Estimated by a model fitted to DFT

crystal, functional, remark, W_sep [J/m²]
Cu₂GeTe₃(121) [Imm2] deposited on SiS₂(100) [Ibam], surrogate r²SCAN+rVV10, this method failed a lab check: work of separation, 0.17
Fm-3m Co2MnSi(111) on Pnma Ni3B(010), surrogate r²SCAN+rVV10, -, 4.66
NbAs(001) [I4₁md] deposited on Pd₇Se₄(100) [P2₁2₁2], surrogate r²SCAN+rVV10, -, 3.66
C2/m NbAs2(20-1) on Im-3m V(110), surrogate r²SCAN+rVV10, -, 3.87
TiSi₂(010) [Cmcm] deposited on YGe(111) [Cmcm], surrogate r²SCAN+rVV10, -, 2.54
MoO₂(010) [P2₁/c] deposited on Ni₂Ge(100) [Pnma], surrogate r²SCAN+rVV10, -, 1.06
BaSiO₃(001) [P2₁2₁2₁] deposited on SiS₂(100) [Ibam], surrogate r²SCAN+rVV10, -, 0.2
Pt(111) [Fm3̄m] deposited on NaBiO₃(0001) [R3̄], surrogate r²SCAN+rVV10, this method failed a lab check: work of separation, 1.3
SrHfO₃(101) [Pnma] deposited on Ba₂SnO₄(001) [I4/mmm], surrogate r²SCAN+rVV10, -, 2.61
I41md TaP(001) on P63/mmc Re(10-10), surrogate r²SCAN+rVV10, -, 5.59
Pm-3m ScPt3(110) on P4/mbm V3B2(100), surrogate r²SCAN+rVV10, -, 5.39
I4/mmm TiAl3(001) on P63/mmc Zn(0001), surrogate r²SCAN+rVV10, -, 2.52
YMg(110) [Pm3̄m] deposited on Sc₅Si₃(0001) [P6₃/mcm], surrogate r²SCAN+rVV10, -, 2.19
Hf₃Si₂(100) [P4/mbm] deposited on HfO₂(001) [Pbca], surrogate r²SCAN+rVV10, this method failed a lab check: work of separation, 2.48
PtGe₂(101) [Pnnm] deposited on Nb₂AlC(0001) [P6₃/mmc], surrogate r²SCAN+rVV10, -, 3.94
I4/m Nb21S8(110) on P6/mmm ScB2(11-20), surrogate r²SCAN+rVV10, -, 4.35
NdZn(111) [Pm3̄m] deposited on WB(001) [I4₁/amd], surrogate r²SCAN+rVV10, -, 3.08
P63/mmc Pr(0001) on Fm-3m Pt(111), surrogate r²SCAN+rVV10, -, 4.51
Pnma BaH2(001) on P4/nmm AcOBr(001), surrogate r²SCAN+rVV10, -, 0.24
Pt₂Ge₃(100) [Pnma] deposited on SiC(111)B [F4̄3m], surrogate r²SCAN+rVV10, this method failed a lab check: work of separation, 3.18
Pb(111) on fluorite-type CeO₂(111), surrogate r²SCAN+rVV10, this method failed a lab check: a work of adhesion's change between two substrates, 0.69
LaZn(111) [Pm3̄m] deposited on Ta₂N(0001) [P3̄1m], surrogate r²SCAN+rVV10, -, 3.19
Fe(110) on Ta-ended TaN(0001) (ε-TaN structure), surrogate r²SCAN+rVV10, "this method has passed no lab check, and failed one on pairs that react", 5.6
PdAs₂(110) [Pa3̄] deposited on Re(101̄0) [P6₃/mmc], surrogate r²SCAN+rVV10, -, 3.04